Estimates from a network trained on simulations for materials that may not exist.

crystal & symmetry & functional & density ρ [g/cm3] \\
\hline
ScMoBC & No. 63 & ML-GGA-PBEsol & 6.0 \\
Cu2ScSiSe2S2 & No. 5 & ML-r²SCAN & 4.2 \\